Surrogate-model predictions

sinoite (Si₂N₂O), tantalum atom occupying a silicon lattice site complexed with a sulfur atom occupying an oxygen lattice site | surrogate HSE | Eb (S_O× + Ta_Si× -> (S_O-Ta_Si)×, positive if bound): 0.73 eV
monoclinic ZrO₂ (P2₁/c), interstitial chlorine complexed with a potassium atom occupying a zirconium lattice site | surrogate HSE | Eb (K_Zr′ + Clᵢ• -> (K_Zr-Clᵢ)×, positive if bound): 1.26 eV
zinc-blende Si₀.₅Ge₀.₅ (F4̄3m), interstitial manganese complexed with a phosphorus atom occupying a silicon lattice site, compositionally ordered alloy | surrogate HSE | Eb (Fermi level at the conduction band minimum, positive if bound): 0.4 eV
monoclinic ordered Hf₀.₅Zr₀.₅O₂ (Pc), titanium atom occupying a hafnium lattice site complexed with an iron atom occupying a zirconium lattice site, compositionally ordered alloy | ML-HSE | Eb (Fe_Zr′′ + Ti_Hf× -> (Fe_Zr-Ti_Hf)′′, positive if bound): 0.2 eV
wurtzite AlN, interstitial sodium complexed with a lanthanum atom occupying an aluminum lattice site | surrogate HSE | Eb (neutral defects, positive if bound): 0.38 eV
zinc-blende GaAs (F4̄3m), interstitial nickel complexed with a rhenium atom occupying a gallium lattice site | surrogate HSE (remark: shallow levels aren't counted) | double donor level (2+/+) above Ev: 0.15 eV
beta-Si3N4 (P63/m), Mg on Si's site next to Zr on Si's site | ML-HSE (remark: shallow levels aren't counted) | acceptor level (0/−) above Ev: 0.92 eV
c-In₂O₃, selenium atom occupying an oxygen lattice site complexed with a selenium atom occupying an oxygen lattice site | ML-predicted HSE (remark: shallow levels aren't counted) | transition level (6+/4+) above Ev: 0.32 eV
wurtzite GaN, gallium interstitial complexed with a lithium atom occupying a gallium lattice site | ML-HSE | Eb (Li_Ga′′ + Gaᵢ••• -> (Li_Ga-Gaᵢ)•, positive if bound): 5.58 eV
4H-SiC, oxygen atom occupying a carbon lattice site complexed with a chlorine atom occupying a carbon lattice site | ML-predicted HSE (remark: shallow levels aren't counted) | acceptor level (0/−) above Ev: 2.83 eV
HfO2 (Pca21), Fe migration by the vacancy mechanism, polar orthorhombic, on Hf's site, paired with a vacancy of Hf, charge 0 | surrogate r²SCAN | migration barrier: 2.74 eV
cubic C (Fd3̄m), tellurium at a substitutional site complexed with nitrogen at a substitutional site | ML-predicted HSE (remark: shallow levels aren't counted) | triple donor level (3+/2+) above Ev: 0.42 eV
rock-salt TaC, diffusion of the F_C-V_C complex | ML-estimated r²SCAN | migration barrier: 3.94 eV
rutile SnO2 (P42/mnm), Mg on Sn's site next to interstitial Na | ML-estimated HSE | Eb (Mg_Sn′′ + Naᵢ• -> (Mg_Sn-Naᵢ)′, positive if bound): 1.34 eV
alpha-quartz SiO2 (P3221), As on Si's site next to interstitial K | surrogate HSE | Eb (neutral defects, positive if bound): 4.86 eV
rhombohedral perovskite LaAlO₃, lanthanum vacancy complexed with a zinc atom occupying a lanthanum lattice site | ML-predicted HSE | Eb (Zn_La• + V_La• -> (Zn_La-V_La)••, positive if bound): 0.93 eV
alpha-Al2O3 (R-3c), Mg on Al's site next to interstitial C | estimated HSE | Eb (Mg_Al′ + Cᵢ• -> (Mg_Al-Cᵢ)×, positive if bound): 0.73 eV
diamond-cubic Ge, zinc at a substitutional site complexed with bismuth at a substitutional site | ML-predicted HSE | Eb (neutral defects, positive if bound): 1.55 eV
monoclinic InGaZnO₄ (P2/m), interstitial lithium complexed with a beryllium atom occupying an indium lattice site, compositionally ordered alloy | ML-HSE (remark: shallow levels aren't counted) | double donor level (2+/+) below Ec: 2.95 eV
zinc-blende InP (F-43m), Si on In's site next to interstitial Li | ML-HSE | Eb (Fermi level at the valence band maximum, positive if bound): -0.4 eV
beta-Ga₂O₃ (C2/m), gallium vacancy complexed with a carbon atom occupying an oxygen lattice site | ML-estimated HSE (remark: shallow levels aren't counted) | transition level (4+/3+) above Ev: 1.6 eV
Rh (Fm-3m), Li migration by the vacancy mechanism, fcc, on Rh's site, paired with a vacancy of Rh | ML-predicted r²SCAN | migration barrier: 1.52 eV
diamond-cubic Si, diffusion of the Co_Si-V_Si complex, -2 charge state | surrogate HSE | migration barrier: 1.38 eV
rutile GeO₂, molybdenum atom occupying a germanium lattice site complexed with a magnesium atom occupying a germanium lattice site | surrogate HSE (remark: shallow levels aren't counted) | donor level (+/0) above Ev: 0.42 eV
wurtzite ZnO (P63mc), interstitial Zn next to interstitial Zn | ML-HSE | Eb (neutral defects, positive if bound): -0.53 eV
zinc-blende AlAs, interstitial copper complexed with a barium atom occupying an aluminum lattice site | surrogate HSE | Eb (Ba_Al′ + Cuᵢ• -> (Ba_Al-Cuᵢ)×, positive if bound): 0.69 eV
hexagonal La₂O₃, tantalum interstitial migration, +5 charge state | ML-r²SCAN | migration barrier: 1.79 eV
rutile TiO₂ (P4₂/mnm), interstitial sodium complexed with a gallium atom occupying a titanium lattice site | ML-estimated HSE | Eb (neutral defects, positive if bound): 3.24 eV
zinc-blende BN, gold interstitial migration, neutral | ML-predicted HSE | migration barrier: 1.38 eV
cubic Y2O3 (Ia-3), Cl on O's site next to Ga on Y's site | ML-estimated HSE (remark: shallow levels aren't counted) | triple acceptor level (2−/3−) below Ec: 0.09 eV